Learned estimates of DFT results for real and hypothetical materials (not first-principles results)

- SnZn2F7 (C2/m): ML-HSE06 estimated band gap 2.97 eV
- LuZnH13C9SeO3 (P-1, no. 2): ML-HSE06 estimated band gap 4.74 eV
- Lu15ScZr16O56 (C2, no. 5): ML-HSE06 estimated band gap 5.89 eV
- Ba2SrZr4Ti8Bi6 (Cmcm, no. 63): ML-HSE06 estimated band gap 0.00 eV